Estimates, from a fitted model

HoP₂H₄NO₇ shows an ML-estimated atomic volume of around 10.45 Å³/atom.
LaH₂Sr₃OCl₉ shows an ML-estimated atomic volume of around 23.2 Å³/atom.
Ca2ZnSb2 shows an ML-estimated atomic volume of around 28.2 Å³/atom.
H₅Cl₅INBr shows an ML-estimated atomic volume of around 19.92 Å³/atom.
TeF4C5N2O7 shows an ML-estimated atomic volume of around 14.61 Å³/atom.
KCoS2O6 shows an ML-estimated atomic volume of around 14.04 Å³/atom.
Cs₂NaH₅C₄OF₂ shows an ML-estimated atomic volume of around 13.46 Å³/atom.
Ca3FeH8 shows an ML-estimated atomic volume of around 9.70 Å³/atom.
Li5ScIn4Si2S14 shows an ML-estimated atomic volume of around 21.8 Å³/atom.
SrTa2CuO7 shows an ML-estimated atomic volume of around 12.21 Å³/atom.